Calculated results with some random noise added

* zinc oxide (ZnO), migration of the B interstitial, +3 charge state: approximate DFT (r2SCAN) migration barrier (within the (0 0 1) plane) 1.4 eV
* 3C-silicon carbide, migration of the Zr interstitial, +4 charge state: approximate DFT (r2SCAN) (remark: In r2SCAN a form with the displaced host atom further from the guest, or the host further rearranged, lies up to 0.5 eV below the lowest compact form) migration barrier (in all three dimensions) 2.73 eV
* aluminum (Al), V_Al-mediated Ta_Al diffusion: approximate DFT (r2SCAN) migration barrier (in all three dimensions) 2.68 eV
* corundum aluminum oxide, migration of the Zr interstitial, +4 charge state: approximate hybrid DFT (HSE06) (remark: 2 of the search's elastic bands or relaxations gave no result, which could hide a lower path) migration barrier (in all three dimensions) 4.09 eV
* Y3Al5O12 (space group Ia-3d), Fe migration by the interstitial mechanism, garnet, charge +3, unpaired electrons: 5: approximate DFT (r2SCAN) migration barrier (in all three dimensions) 0.92 eV
* bulk 2H-tungsten diselenide, migration of the La interstitial, +3 charge state: approximate DFT (r2SCAN) (remark: r2SCAN's barrier changed by -0.38 eV from the smaller supercell to the larger, so it may not be converged in the cell's size) migration barrier (within the (0 0 1) plane) 1.57 eV
* zircon-type ZrSiO₄, migration of the As interstitial, -1 charge state: approximate DFT (r2SCAN) migration barrier (along [0 0 1]) 0.82 eV
* diamond-cubic carbon, V_C-mediated Ga_C diffusion, -2 charge state, unpaired electrons: 1: approximate DFT (r2SCAN) (remark: r2SCAN's barrier changed by -0.39 eV from the smaller supercell to the larger, so it may not be converged in the cell's size) migration barrier (in all three dimensions) 7.88 eV
* rutile tin dioxide, migration of the vanadium interstitial, +4 charge state, unpaired electrons: 1: approximate hybrid DFT (HSE06) migration barrier (along [0 0 1]) 0.19 eV
* gallium arsenide (GaAs), migration of the Hf interstitial, +2 charge state, unpaired electrons: 2: approximate DFT (r2SCAN) (remark: The search reached its limit of time before it had tried every likely hop, so a lower path is likelier than usual; If the spin changes on the way, to 0 unpaired electrons, the barrier in r2SCAN could be as low as 0.98 eV; If the spin changes on the way, to 0 unpaired electrons, the barrier in HSE06 could be as low as 1.01 eV) migration barrier (in all three dimensions) 1.36 eV
* orthorhombic nickel monosilicide, migration of the He interstitial: approximate DFT (r2SCAN) migration barrier (along [0 1 0]) 0.56 eV
* rhombohedral yttrium oxyfluoride, migration of the vanadium interstitial, +2 charge state, unpaired electrons: 3: approximate hybrid DFT (HSE06) (remark: r2SCAN's barrier changed by +0.32 eV from the smaller supercell to the larger, so it may not be converged in the cell's size; In r2SCAN the search met a form with two or more host atoms on other elements' sites, 3.3 eV under the path's top) migration barrier (in all three dimensions) 3.95 eV
* zircon-type hafnium silicate, migration of the S interstitial, -2 charge state: approximate DFT (r2SCAN) (remark: In r2SCAN a form with the displaced host atom further from the guest, or the host further rearranged, lies up to 0.7 eV below the lowest compact form) migration barrier (along [0 0 1]) 0.44 eV
* aluminum nitride (AlN), migration of the Li interstitial, +1 charge state: approximate DFT (r2SCAN) migration barrier (along [0 0 1]) 1.36 eV
* ZrO2 (space group P21/c), Sb migration by the interstitial mechanism, monoclinic, charge +5: approximate DFT (r2SCAN) (remark: r2SCAN's barrier changed by -0.31 eV from the smaller supercell to the larger, so it may not be converged in the cell's size) migration barrier (along [1 0 1]) 2.02 eV
* CaF2 (space group Fm-3m), vanadium migration by the interstitial mechanism, fluorite-type, charge +2, unpaired electrons: 3: approximate DFT (r2SCAN) (remark: r2SCAN's barrier changed by -0.35 eV from the smaller supercell to the larger, so it may not be converged in the cell's size) migration barrier (in all three dimensions) 2.38 eV
* LaAlO3 (space group R-3c), Ru migration by the interstitial mechanism, rhombohedral, charge +1, unpaired electrons: 1: approximate DFT (r2SCAN) migration barrier (in all three dimensions) 2.69 eV
* polar orthorhombic hafnia, migration of the Ni interstitial, neutral: approximate DFT (r2SCAN) migration barrier (along [0 0 1]) 0.49 eV
* Co (space group P63/mmc), Cu migration by the vacancy mechanism, hcp, on Co's site, paired with a vacancy of Co: approximate DFT (r2SCAN) migration barrier (in all three dimensions) 1 eV
* bcc tantalum, V_Ta-mediated Zn_Ta diffusion: approximate DFT (r2SCAN) migration barrier (in all three dimensions) 0.98 eV
* NiSi2 (space group Fm-3m), N migration by the interstitial mechanism, fluorite-type: approximate DFT (r2SCAN) (remark: The final single points moved r2SCAN's barrier by +0.14 eV, so it depends on the k-points, or on which electronic state a run finds) migration barrier (in all three dimensions) 0.75 eV
* bixbyite indium(III) oxide, migration of the Al interstitial, +3 charge state: approximate DFT (r2SCAN) migration barrier (in all three dimensions) 1.7 eV
* CoSi2 (space group Fm-3m), As migration by the vacancy mechanism, fluorite-type, on Si's site, paired with a vacancy of Si: approximate DFT (r2SCAN) migration barrier (in all three dimensions) 1.97 eV
* BN (space group F-43m), Ru migration by the interstitial mechanism, zinc-blende, charge +2: approximate hybrid DFT (HSE06) migration barrier (in all three dimensions) 3.93 eV